ML estimates for real and hypothetical materials (not calculations).

When a ZrNi2Si2/Ge(111) Schottky contact is calculated with ML-r2SCAN, the interface energy is 1.00 J/m^2. When a Pt7Cu/CdSe(10-10) Schottky contact is calculated with ML-r2SCAN, the interface energy is 0.89 J/m^2. We ran ML-r2SCAN on a Sc3RuC4/O-terminated diamond(110) Schottky contact and found that its interface energy is -3.16 J/m^2. When a Ca5Au3/c-BN(110) Schottky contact is calculated with ML-r2SCAN, the interface energy is 2.92 J/m^2. When ScNiSi on F-terminated diamond(001) is calculated with ML-r2SCAN, the interface energy is -2.59 J/m^2. We ran ML-r2SCAN on a ZrGe/ZnTe(110) Schottky contact and found that its interface energy is 0.67 J/m^2. We ran ML-r2SCAN on a Ti5Si3/AlGaAs2(001) Schottky contact and found that its interface energy is 0.60 J/m^2. We ran ML-r2SCAN on a Pt3Ga/c-BN(001) Schottky contact and found that its interface energy is 4.15 J/m^2. When Sr5Si3 on BAs(001) is calculated with ML-r2SCAN, the interface energy is -0.55 J/m^2. We ran ML-r2SCAN on a V3Rh/Si(100) Schottky contact and found that its interface energy is 0.45 J/m^2. We ran ML-r2SCAN on a Mg/CdSe(000-1) Schottky contact and found that its interface energy is -1.25 J/m^2. When an Y2In/SiGe(100) Schottky contact is calculated with ML-r2SCAN, the interface energy is -0.88 J/m^2. We ran ML-r2SCAN on a ScAg/InAlAs2(001) Schottky contact and found that its interface energy is -0.77 J/m^2. When ScSn2 on AlGaN2(10-10) is calculated with ML-r2SCAN, the interface energy is 0.13 J/m^2. When a LaC2/Si(110) Schottky contact, with interfacial In is calculated with ML-r2SCAN, the interface energy is 0.34 J/m^2. When a ScB2/Si(100) Schottky contact is calculated with ML-r2SCAN, the interface energy is 1.48 J/m^2. When a V3Pt/F-terminated diamond(100) Schottky contact is calculated with ML-r2SCAN, the interface energy is -1.18 J/m^2. We ran ML-r2SCAN on a HfC/SiGe(110) Schottky contact and found that its interface energy is 1.06 J/m^2. When WN on Si(111) is calculated with ML-r2SCAN, the interface energy is -1.69 J/m^2. When a Mo2S3/AlGaN2(0001) Schottky contact is calculated with ML-r2SCAN, the interface energy is 1.54 J/m^2. We ran ML-r2SCAN on a CoIn2/Si(111) Schottky contact and found that its interface energy is 0.51 J/m^2. When an ErH2/InGaP2(001) Schottky contact is calculated with ML-r2SCAN, the interface energy is -0.43 J/m^2. We ran ML-r2SCAN on an YNi3/InAlAs2(001) Schottky contact and found that its interface energy is -0.26 J/m^2. When a Zr5Pb3/InAs(100) Schottky contact is calculated with ML-r2SCAN, the interface energy is -0.54 J/m^2.